Properties predicted by machine learning for real and hypothetical materials (not calculations)

We ran ML-DFT-r2SCAN on LaCuNb2O8 (I-4) (at 300 K) and found that its isotopically pure lattice thermal conductivity is 2.85 W/(m K).